Estimated by a model fitted to DFT

P6₃/mmc AlTi₄N₃(0001)/P6₃mc cadmium bromide (0001) by surrogate r²SCAN+rVV10 (remark: this method failed a lab check: work of separation) -> work of separation 1.58 J/m²
I4/mmm indium(001)/F4̄3m YNiSb(110) by surrogate r²SCAN+rVV10 (remark: this method failed a lab check: work of separation) -> work of separation 1.54 J/m²
P63/mcm Zr5Al3C(0001) on Pm-3m LuPd(111) by surrogate r²SCAN+rVV10 -> work of separation 3.79 J/m²
Fm3̄m tantalum nitride (100)/Fm3̄m terbium monotelluride (100) by surrogate r²SCAN+rVV10 -> work of separation 1.25 J/m²
Cmc2₁ aluminum tetraoxycarbide (110)/Fm3̄m cadmium fluoride (111) by surrogate r²SCAN+rVV10 -> work of separation 1.4 J/m²
Pm-3n Mo3Ga(111) on P63/mmc Pt2Si3(0001) by surrogate r²SCAN+rVV10 -> work of separation 4.33 J/m²
Ru(0001) on B-ended TaB2(0001) (aluminium diboride structure) by surrogate r²SCAN+rVV10 (remark: this method has passed no lab check, and failed one on pairs that react) -> work of separation 4.64 J/m²
VSi-terminated trivanadium silicide (001) (A15 type) covered by strontium(111) by surrogate r²SCAN+rVV10 (remark: this method has passed no lab check, and failed one on pairs that react) -> work of separation 1.92 J/m²
Pm3̄m ScPd₃(110)/P6₃/mmc PtSn(101̄1) by surrogate r²SCAN+rVV10 -> work of separation 3.14 J/m²
Fm3̄m dysprosium dihydride (111)/Cmcm scandium monosilicide (010) by surrogate r²SCAN+rVV10 -> work of separation 1.49 J/m²
niobium nitride (001) (rock salt type) covered by Cu₃Au(111) by surrogate r²SCAN+rVV10 (remark: this method has passed no lab check, and failed one on pairs that react) -> work of separation 1.9 J/m²
Im3̄m vanadium(110)/P4₂/nmc hafnium oxide (101) by surrogate r²SCAN+rVV10 (remark: this method failed a lab check: work of separation) -> work of separation 2.6 J/m²
I4/mcm ditantalum boride (211)/I4/mmm NbGa₃(112) by surrogate r²SCAN+rVV10 -> work of separation 3.76 J/m²
I4̄2m Cu₂CdSiTe₄(001)/Fdd2 Ba₃P₄(100) by surrogate r²SCAN+rVV10 -> work of separation 0.69 J/m²
P213 RhSi(110) on R-3m Ba3V2O8(01-12) by surrogate r²SCAN+rVV10 (remark: this method failed a lab check: work of separation) -> work of separation 1.03 J/m²
Pm3̄m YPt₃(100)/Im3̄m molybdenum(100) by surrogate r²SCAN+rVV10 -> work of separation 4.96 J/m²